Crystal; Space group; System; Functional; Remark; Result
rhombohedral PdCoO₂ (011̄2) on top of monoclinic Ba₂TiO₄ (001); -; -; ML-r2SCAN+rVV10 with HSE06 band edges; this method failed a lab check; Schottky barrier height for electrons 3.9 eV
NdTaO4; C2/c; (11-1) surface; ML-r²SCAN; -; E_ads(H) from r2SCAN 1.2 eV
lanthanum tungsten oxide (La₂WO₆); Pmn2₁, no. 31; H at an interstitial site; ML-r2SCAN with HSE06 band edges; further charges may be stable; trap level E_t − E_v (+/0) 3.5 eV
amorphous Al₂₅.₇Ba₁₇.₉O₅₆.₄; -; -; ML-r2SCAN with HSE06's shift; "a learned potential made the glass; this method failed a lab check"; predicted E_g (Tauc) 5.1 eV
lead strontium iodide (PbSrI₄); C2/m, no. 12; (201) surface plane; ML-r2SCAN+rVV10; -; γ_surf 0.2 J/m²
Tb₂Hf₂O₅S₂; I4/mmm, no. 139; O antisite on the S site; ML-r2SCAN with HSE06 band edges; "further charges may be stable; 4f levels left out"; trap level E_t − E_v (+/0) 0.1 eV
BaLuGaSnO₆(010); Pc, no. 7; -; ML-r²SCAN; -; E_vac − E_VBM 5.7 eV
palladium copper arsenide (Pd₈CuAs₂); Cm, no. 8; (101̄) surface plane; ML-r²SCAN; -; vacuum work function 4.8 eV
amorphous Zr43Hf42La15 oxide; -; -; ML-r2SCAN with HSE06's shift; "a learned potential made the glass; this method failed a lab check"; predicted E_g (Tauc) 5.3 eV
9R copper; -; dilute solid solution of silicon; ML-r2SCAN+rVV10; -; solution energy relative to the elemental solute -0.1 eV
PtSr–a-Al₂O₃ interface; -; -; ML-r²SCAN; "a learned potential made the glass; this method failed a lab check"; effective gate work function φ_m,eff 3.3 eV
Hf₃Ta₃Ga₆Ni₁₀Ir₃; P4/mmm, no. 123; -; ML-r²SCAN; -; ħω_p 2.9 eV
amorphous Fe69Ta31; -; -; ML-r²SCAN; "a learned potential made the glass; the modulus is about 15% above a fully relaxed glass's"; Young's modulus E 153 GPa
amorphous molybdenum-tungsten-silicon-boron (56 at.% Mo, 6 at.% W, 18 at.% Si and 20 at.% B); -; -; ML-r²SCAN; a learned potential made the glass; E_form -0.1 eV atom⁻¹
Ni/AlAs interface, coherently strained to (110)-oriented AlAs₀.₄₃₇₅P₀.₅₆₂₅; -; -; ML-HSE06 with spin–orbit coupling; this method failed a lab check; valence-band edge of the first layer above that of the second layer 0.0 eV
sodium gallium aluminum oxide (Na₂GaAlO₄); I4̄, no. 82; -; ML-r²SCAN; -; electronic part of the relative permittivity at the r²SCAN level 2.7
Cr₃Sb₈Ir; P4/mmm, no. 123; single Sb ↔ Ir site swap, charge: 0; ML-r²SCAN; -; energy cost of swapping two nearby atoms 2.6 eV
calcium indium tin nitride (Ca₄In₂SnN₆); C2/m, no. 12; -; ML-r²SCAN; -; predicted E_gap 1.7 eV
Sr2Ni6BiO14; C2/m; -; ML-r2SCAN+U; -; conduction-band effective mass 3 m₀
CaBeB₂O₅; C2, no. 5; neutral missing O atom, O-rich; ML-r²SCAN; -; E_f 6.2 eV
Ba₂La₂HgZnTl₂; P4̄m2, no. 115; -; ML-r²SCAN; -; predicted E_gap 0.0 eV
Ti6NiEr; Pm-3; (312) surface; ML-GGA-PBEsol; -; vacuum work function 3.4 eV
EuSi6Ni4Ge3Pt3; P-3m1; -; ML-r²SCAN; -; elastic shear modulus 53 GPa
C₂Pt; I4/mcm, no. 140; C vacancy (v_C) diffusion, path: the easiest; ML-r2SCAN on a learned potential's paths; -; migration energy barrier 1.6 eV
TiAl (101)/NaF (110) (rock salt type); -; -; ML-r2SCAN+rVV10; this method failed a lab check; separation work 0.8 J/m²
La3NdO6; P-43m; -; ML-r²SCAN; -; E_form -3.6 eV atom⁻¹
ordered Hf₀.₂₅Ti₀.₇₅C; Pm3̄m, no. 221; C vacancy (v_C) diffusion, path: the easiest; ML-r2SCAN on a learned potential's paths; -; migration energy barrier 4.0 eV
Zn₀.₀₆₂₅Cd₀.₉₃₇₅Te/Hg₀.₁₂₅Mg₀.₈₇₅Te interface, coherently strained to (001)-oriented CdSe; -; -; ML-HSE06 with spin–orbit coupling; this method failed a lab check; conduction-band edge of the second layer above that of the first layer 0.6 eV
amorphous Sc48Ta43Ti9 oxide; -; -; an ML model of a learned potential; -; density 5.6 g/cm³
ZrSnSbRhO₈; P4mm, no. 99; -; ML-r²SCAN; -; E_form -2.0 eV atom⁻¹
Re/3C-SiC (001) interface; -; -; ML-r²SCAN; -; specific interface energy γ_i 2.2 J/m²
amorphous cobalt-aluminum-boron (66 at.% Co, 22 at.% Al and 12 at.% B); -; -; ML-r²SCAN; a learned potential made the glass; E_form -0.1 eV atom⁻¹